Estimates, from a fitted model

ML-estimated fundamental band gap [eV]
Li0.3Yb0.01Y1.99F2.92, 1.20
Tl2SiS1.2Se1.8 (P-1), 1.87
WNdN3 (R3c), 1.24
NaGaGe2.94Si0.06Se8, 2.39
CsNb3Ti2Se12, 0.42
SrSO3, 5.81
Hg0.3Zn0.7S (P63mc), 2.30
Bi2Ag5Gd3Eu3S13, 1.32
Rb1.8Cs4.2InTe4Cl, 2.51
Hf0.7Si0.3S3, 2.30
Cs2.7Rb0.3Sb2Cl9, 2.94
GePtOF, 2.03
In8S1.04Te13.96, 0.97
SrAgKSe3, 1.38
Hf3Li4Te2O14, 4.16
WSe0.1S1.9, 2.03